Fm-3m ThN(110) on Fd-3m Si(110) was studied in ML-r2SCAN+rVV10 (remark: this method failed a lab check), where its work of separation equals 2.7 J/m².
HgZn$_{4}$S$_{5}$ in I-4 was studied in ML-r2SCAN, where its electronic permittivity by r2SCAN equals 6.0.
Within ML-r2SCAN, Y$_{2}$Zr$_{2}$GaC$_{2}$SN$_{2}$ in C2 is found to have a bulk modulus of 162 GPa.
Within ML-r2SCAN, Sr$_{6}$Mg$_{3}$In$_{8}$Ge$_{3}$O$_{27}$ in P2$_{1}$ is found to have an electronic permittivity of 3.6.
Within ML-r2SCAN, the (11-20) facet of Na$_{2}$CrSN in P-62m is found to have an adsorption energy of H by r2SCAN of -0.4 eV.
The (011) facet of LaGa$_{3}$Sn$_{2}$ in Immm was studied in ML-RPBE, where its adsorption energy of H by RPBE equals 0.1 eV.
Within an ML model of a dielectric-dependent hybrid+SOC, KTaO3/Ba0.5Pb0.5SnO3 on SrTiO3(001) (remark: this method failed a lab check) is found to have an electron barrier from the first layer into the second of -0.2 eV.
Within ML-optB86b-vdW, Ag$_{2}$TeS$_{3}$ in Cc is found to have a predicted band gap of 1.2 eV.
The $\mathrm{Sb_{Na}}$ defect in NaSrSb in Pnma was studied in ML-HSE06 (remark: further charges may be stable), where its transition level above valence band (0/-1) equals 1.2 eV.
ZnSe (001) with a V$_{3}$Rh overlayer was studied in ML-r2SCAN, where its interface energy equals 1.2 J/m².
La$_{3}$YbSe$_{2}$O$_{2}$ in P4/nmm was studied in ML-r2SCAN, where its shear modulus equals 38 GPa.
Within ML-r2SCAN, a-TaZrBC (atomic ratio Ta:Zr:B:C = 45:10:34:11) (remark: a learned potential made the glass; the modulus is about 15% above a fully relaxed glass's) is found to have a Young's modulus of 246 GPa.